| formula | space group | case | functional | remark | result |
|---|---|---|---|---|---|
| Au2Te4O11 | P1, triclinic | O self-interstitial | ML-r2SCAN with HSE06 band edges | further charges may be stable | (+/0) CTL above the VBM 0.96 eV |
| CrMnGaC | P-3m1 | Ga and Mn on each other's sites, charge: 0 | ML-r2SCAN meta-GGA | - | antisite pair formation energy (nearby sites) 1.81 eV |